Estimated by a model fitted to DFT

Calculations on Bi(0001) on MoC(10−10) (tungsten carbide structure) with ML-r²SCAN+rVV10 (remark: this method has passed no lab check, and failed one on pairs that react) yield a W_sep of 0.9 J/m².
Calculations on P63/mmc Mg(10-10) on C2/m Nb6C5(11-1) with ML-r²SCAN+rVV10 yield a W_sep of 3 J/m².
Calculations on F-43m BN(100) on Fm-3m RbF(100) with ML-r²SCAN+rVV10 yield a W_sep of 0.6 J/m².
Calculations on the Pm-3m LuMg (110)/Pbcn MgNb₂O₆ (100) interface with ML-r²SCAN+rVV10 (remark: this method failed a lab check: work of separation) yield a W_sep of 2.4 J/m².
Calculations on the I4/mmm Mn₂Au (001)/I222 Ag₂BaSnS₄ (001) interface with ML-r²SCAN+rVV10 (remark: this method failed a lab check: work of separation) yield a W_sep of 1.9 J/m².
Calculations on Li (110) on C54-type TiSi₂ (010) with ML-r²SCAN+rVV10 (remark: this method has passed no lab check, and failed one on pairs that react) yield a W_sep of 1.8 J/m².
Calculations on R-3m Bi(01-12) on Fm-3m Cu(111) with ML-r²SCAN+rVV10 yield a W_sep of 1.8 J/m².
Calculations on Pm-3m YPt3(100) on Pnma BaH2(100) with ML-r²SCAN+rVV10 (remark: this method failed a lab check: work of separation) yield a W_sep of 2.4 J/m².
With ML-r²SCAN+rVV10, we obtain for the P4/mmm CoPt (001)/C2/m Nb₂Se (001) interface a W_sep of 2.6 J/m².
With ML-r²SCAN+rVV10, we obtain for the I4/mmm VNi₃ (112)/Fm-3m Ni (100) interface a W_sep of 5 J/m².
Calculations on the I4₁/a SrAu₂O₄ (110)/Fm-3m K₂S (111) interface with ML-r²SCAN+rVV10 yield a W_sep of 1.3 J/m².
Calculations on the Pm-3m Sr₃BiN (110)/R-3c LaAlO₃ (11-20) interface with ML-r²SCAN+rVV10 yield a W_sep of 1.1 J/m².